Within ML-HSE06, ScGaO3 in Pnma is found to have an estimated band gap of 5.96 eV.
single-layer WS2 in contact with Bi(01-12) was studied in ML-r2SCAN+rVV10, where its rigid work of separation equals 0.34 J m-2.
a CaAl2/Si(110) Schottky junction, with interfacial As was studied in ML-r²SCAN, where its interface energy equals 0.37 J m-2.
The (3 1 1) facet of AgSrTa2O6 in Fm-3m was studied in ML-r2SCAN+rVV10, where its surface energy equals 1.44 J m-2.
Co(0001) on Si3N4(10−10) (β-silicon nitride structure) was studied in ML-r2SCAN+rVV10 with HSE06 band edges, where its n-type Schottky barrier equals 3.60 eV.
Mo3Be on amorphous ZrO2 was studied in ML-r²SCAN (remark: a learned potential made the glass), where its unrelaxed work of adhesion equals 2.97 J m-2.
a Mo3S4/AlN(0001) Schottky junction was studied in ML-r2SCAN with HSE06 band edges (remark: this method failed a lab check), where its n-type Schottky barrier equals 2.12 eV.
Within ML-r2SCAN with HSE06's shift, amorphous La53Ta29Ti18 oxide (remark: a learned potential made the glass; this method failed a lab check) is found to have an estimated Tauc-plot optical bandgap of 4.74 eV.